Estimates for ideal, clean interfaces

P-6m2 MoP(10-11) on P63/mcm Y5Ge3(10-10) / ML-predicted r2SCAN+rVV10 / work of separation 3.39 J/m²
I4/mcm TiSb2(112) on Fm-3m Rh2P(110) / ML-predicted r2SCAN+rVV10 / work of separation 2.57 J/m²
film of orthorhombic CoB(210) on cubic ZnS(110) / ML-predicted r2SCAN+rVV10 (remark: this method failed a lab check: work of separation) / work of separation 1.29 J/m²
film of hexagonal Co(0001) on cubic KCl(100) / ML-predicted r2SCAN+rVV10 (remark: this method failed a lab check: work of separation) / work of separation 0.43 J/m²
film of B2 PrMg(100) on cubic Si(110) / ML-predicted r2SCAN+rVV10 (remark: this method failed a lab check: work of separation) / work of separation 2.76 J/m²
film of C15 MgCu2(111) on tetragonal LaCuOSe(101) / ML-predicted r2SCAN+rVV10 (remark: this method failed a lab check: work of separation) / work of separation 1.38 J/m²
I4/mmm In(101) on P63/mmc V2AlC(0001) / ML-predicted r2SCAN+rVV10 / work of separation 2.93 J/m²
P-3m1 Nd2O2Se(0001) on P63/mmc Sc2O2S(0001) / ML-predicted r2SCAN+rVV10 / work of separation 1.18 J/m²
film of tetragonal BaSrTi2O6(110) [perovskite (100)] on tetragonal LaCuOS(001) / ML-predicted r2SCAN+rVV10 / work of separation 1.59 J/m²
Al(111) bonded to TiSi2(001) (C49 type) / ML-predicted r2SCAN+rVV10 (remark: this method has passed no lab check, and failed one on pairs that react) / work of separation 2.08 J/m²
P63/mmc ZrNi3(10-11) on Fm-3m Co(100) / ML-predicted r2SCAN+rVV10 / work of separation 4.07 J/m²
film of monoclinic Ni3Sn4(001) on cubic LaRh2(100) / ML-predicted r2SCAN+rVV10 / work of separation 2.7 J/m²
film of bcc V(110) on cubic GaAs(100) / ML-predicted r2SCAN+rVV10 (remark: this method failed a lab check: work of separation) / work of separation 3.32 J/m²
film of orthorhombic PtSi(101) on orthorhombic RuB2(110) / ML-predicted r2SCAN+rVV10 / work of separation 2.9 J/m²
film of C15 HfMo2(100) on cubic Cu3NbS4(100) / ML-predicted r2SCAN+rVV10 (remark: this method failed a lab check: work of separation) / work of separation 2.84 J/m²
film of monoclinic NbAs2(10-1) on hexagonal MoS2(0001) / ML-predicted r2SCAN+rVV10 (remark: this method failed a lab check: work of separation) / work of separation 0.34 J/m²
film of hexagonal Ti(0001) on hexagonal Zr(10-11) / ML-predicted r2SCAN+rVV10 / work of separation 3.82 J/m²
film of tetragonal YSi2(001) on orthorhombic Ca2Si(001) / ML-predicted r2SCAN+rVV10 (remark: this method failed a lab check: work of separation) / work of separation 1.47 J/m²
film of CaCu5-type YCo5(11-21) on orthorhombic Sr2Ge(010) / ML-predicted r2SCAN+rVV10 (remark: this method failed a lab check: work of separation) / work of separation 2.28 J/m²
film of fcc Cu(110) on tetragonal Cu2ZnGeSe4(001) / ML-predicted r2SCAN+rVV10 (remark: this method failed a lab check: work of separation) / work of separation 1.48 J/m²
Pb(111) bonded to TiO2(101) (rutile type) / ML-predicted r2SCAN+rVV10 (remark: this method failed a lab check: a work of adhesion's change between two substrates) / work of separation 0.47 J/m²
film of tetragonal WSi2(110) on cubic GaAs(111)B / ML-predicted r2SCAN+rVV10 (remark: this method failed a lab check: work of separation) / work of separation 1.74 J/m²
Ru(0001) on LiYF4(112) (scheelite structure) / ML-predicted r2SCAN+rVV10 (remark: this method failed a lab check: a work of adhesion's change between two substrates) / work of separation 0.63 J/m²
film of hexagonal Ho(10-10) on rhombohedral B13C2(01-15) / ML-predicted r2SCAN+rVV10 / work of separation 4.21 J/m²